Neural-network predictions for possibly hypothetical materials (not simulated directly):

IrPdPt [P-3m1] was studied in ML-r2SCAN meta-GGA, where its reflectance at 633 nm equals 78.7 %.

Within ML-r2SCAN meta-GGA, SrRhNi [Imma] is found to have a reflectance at 633 nm of 63.3 %.

Rh3ZnSb [C2/m] was studied in ML-r2SCAN meta-GGA, where its reflectance at 633 nm equals 59.9 %.

YCrZnGa<sub>2</sub> [I-4m2] was studied in ML-r2SCAN meta-GGA, where its reflectance at 633 nm equals 51.4 %.

Within ML-r2SCAN meta-GGA, Co<sub>2</sub>Pd [Pnma] is found to have a reflectance at 633 nm of 68.2 %.

Within ML-r2SCAN meta-GGA, Sr<sub>2</sub>BiO<sub>4</sub> [I4/mmm] is found to have a reflectance at 633 nm of 7.1 %.

Within ML-r2SCAN meta-GGA, La<sub>6</sub>Co<sub>6</sub>Sb<sub>2</sub>Pd<sub>3</sub> [Pm] is found to have a reflectance at 633 nm of 51.3 %.

Within ML-r2SCAN meta-GGA, Ca<sub>2</sub>YScSe<sub>4</sub> [P2/m] is found to have a reflectance at 633 nm of 16.5 %.

Within ML-r²SCAN+rVV10, Sr<sub>2</sub>YZrP<sub>4</sub> [P2/m] is found to have a reflectance at 633 nm of 36.8 %.

Sr<sub>2</sub>CaHf<sub>6</sub>Sn<sub>6</sub>Pt<sub>2</sub> [Pmmm] was studied in ML-r2SCAN meta-GGA, where its reflectance at 633 nm equals 47.1 %.

Within ML-r2SCAN meta-GGA, Ta<sub>2</sub>CuGa<sub>3</sub> [P2<sub>1</sub>/m] is found to have a reflectance at 633 nm of 51.5 %.

Within ML-r2SCAN meta-GGA, Pt<sub>2</sub>PdSi [P2/m] is found to have a reflectance at 633 nm of 58.3 %.